Neural-network predictions for possibly hypothetical materials.

ML-r2SCAN+rVV10 predicts that BaSr$_3$Te$_4$ [Pm-3m] has an estimated band gap of 2.0 eV.
ML-r2SCAN+rVV10 predicts that Rb$_2$Ag$_2$NpS$_4$ [C2/m] has an estimated band gap of 0.9 eV.
ML-DFT (r2SCAN) gives Sc$_2$Ta$_6$CoGeC [P-1] an estimated band gap of 0.0 eV.
ML-r2SCAN+rVV10 gives Ir$_2$Pt [P-3m1] an estimated band gap of 0.0 eV.